Approximate values from a learned model for real and hypothetical materials (not simulated directly):

When a neutral vacancy on the O sublattice in Sr2GaRuO6 in No. 87 (O-rich) is calculated with ML-r2SCAN, the formation energy is 3.70 eV.
When the MgS0.4375Te0.5625/In0.0625Al0.9375As0.3125Sb0.6875 heterojunction on a (110) AlAs0.4375Sb0.5625 substrate is calculated with ML-HSE06 with spin–orbit coupling (remark: this method failed a lab check), the hole barrier from the first layer into the second is -1.35 eV.
We ran ML-r2SCAN+rVV10 with HSE06 band edges on Sn(100) on LiCl(001) (rock salt structure) and found that its electron barrier is 4.02 eV.
We ran ML-HSE06 on TbTiFe4 in No. 164 (remark: 4f levels left out) and found that its predicted band gap is 0.00 eV.
When a Li dopant on a Zn site in Zn3GaAlSe6 in No. 146 is calculated with ML-DD-RSH-CAM (remark: further charges may be stable), the transition level above valence band (+1/0) is 0.27 eV.
We ran ML-r2SCAN+rVV10 with HSE06 band edges on a Fe(110)/BaSnF6(11-20) Schottky contact (remark: this method failed a lab check) and found that its electron barrier is 1.08 eV.
We ran ML-r2SCAN+U on a neutral vacancy on the B sublattice in Mn3O2(BO3) in No. 55 (B-rich) and found that its formation energy is 6.12 eV.
We ran ML-r2SCAN on LaPtGa3 in No. 63 and found that its plasma frequency is 4.19 eV.